Within ML-r²SCAN, amorphous P59Ti41 (remark: a learned potential made the glass) is found to have an avg. bond length of 2.56 angstrom. PtSn$_{2}$ (space group Pm$\bar{3}$m) was studied in ML-r2SCAN+rVV10, where its E$_{coh}$ with spin-orbit coupling equals 4.4 eV/atom. Hf$_{2}$Zr$_{2}$WC$_{5}$ (space group P6$_{3}$/mmc) was studied in ML-r²SCAN, where its magnetization M equals 0.00 μB/atom. Within ML-r2SCAN+rVV10, Al$_{2}$BiSe (space group P4/mmm) is found to have an atomic volume of 24 A^3/atom. Within ML-r²SCAN, SrVF$_{7}$ (space group P$\bar{1}$) (T = 300 K) is found to have a frequency ω at which the normalized cumulative κ$_{L}$ reaches 90% of 405 cm⁻¹. Within ML-r2SCAN+U, CoPbF$_{4}$ (space group C2) is found to have a valence-band separation E$_{v1}$ − E$_{v2}$ within the VBM spin channel of 0.04 eV. Within ML-r²SCAN, Zn3Co3Ni2Rh3 (space group R-3m) is found to have an elastic stiffness constant C$_{12}$ of 141 GPa. Within ML-r²SCAN, Hf$_{3}$Ti$_{21}$Al$_{2}$V$_{2}$In$_{3}$Sn (space group P4/nmm) is found to have a real part of the dielectric function at 633 nm of -1.